Estimated by a model fitted to DFT

Calculations on tetragonal ZrAl3(001)/bcc Mo(110) with ML-predicted r²SCAN+rVV10 yield a W_sep of 4.28 J m⁻².
Calculations on hexagonal Re(0001)/monoclinic CoGe(100) with ML-predicted r²SCAN+rVV10 yield a W_sep of 4.08 J m⁻².